Surrogate-model predictions

With surrogate HSE06, we obtain for Nb on Mo's site next to Si on Mo's site in bulk 2H-MoS2 a E_B (neutral) of 0 eV.

With ML-estimated HSE06, we obtain for F on the C sublattice paired with the Cr interstitial at nearest-neighbour distance in diamond a binding energy (positive if they attract) (Fermi level at the conduction band's bottom) of 5.68 eV.

Calculations on one Te atom in place of a host O atom in the first coordination shell of Cl on the O sublattice in monoclinic ZrO2 with ML-HSE06 yield an energy lowering upon pairing, Cl_O(0) + Te_O(0) → Cl_O–Te_O(0) of 0.63 eV.

Calculations on a missing Al atom beside Li replacing an Al atom in θ-Al2O3 with ML-HSE06 yield a binding energy (positive if they attract) (Li_Al(0) + v_Al(+1) → Li_Al–v_Al(+1)) of 0.98 eV.